Formula; Theory; Remark; Predicted Tauc bandgap E_g [eV]
a-P₀.₄₄B₀.₂₉Si₀.₂₇Ox; ML-r2SCAN with HSE06's shift; "a learned potential made the glass; this method failed a lab check"; 7.66
amorphous Al69Ga17Si14 oxide; ML-r2SCAN with HSE06's shift; "a learned potential made the glass; this method failed a lab check"; 4.92
amorphous Al67Hf17Si12Ti4 oxide; ML-r2SCAN with HSE06's shift; "a learned potential made the glass; this method failed a lab check"; 4.55
amorphous Ge14Se65Te21; ML-r2SCAN with HSE06's shift; "a learned potential made the glass; this method failed a lab check"; 1.20
a-Ta₀.₃₆Al₀.₃₃Sn₀.₃₁Ox; ML-r2SCAN with HSE06's shift; "a learned potential made the glass; this method failed a lab check"; 4.33
a-Zr-La-Al-O-N (cation ratio Zr:La:Al = 81:14:5, N/(N+O) = 0.41); ML-r2SCAN with HSE06's shift; "a learned potential made the glass; this method failed a lab check"; 3.19
amorphous Co66B34 oxynitride with 14% N; ML-r2SCAN with HSE06's shift; "a learned potential made the glass; this method failed a lab check"; 3.96
a-Ti₀.₆₆Ta₀.₂₂La₀.₁₂Ox; ML-r2SCAN with HSE06's shift; "a learned potential made the glass; this method failed a lab check"; 4.18
a-Zr₀.₆₇Si₀.₂₁La₀.₀₇Hf₀.₀₅Ox; ML-r2SCAN with HSE06's shift; "a learned potential made the glass; this method failed a lab check"; 5.31
amorphous Si27W32Se41; ML-r2SCAN with HSE06's shift; "a learned potential made the glass; this method failed a lab check"; 1.99
amorphous Al62Ga38 oxynitride with 20% N; ML-r2SCAN with HSE06's shift; "a learned potential made the glass; this method failed a lab check"; 3.89
a-W₀.₇Si₀.₃Ox; ML-r2SCAN with HSE06's shift; "a learned potential made the glass; this method failed a lab check"; 4.13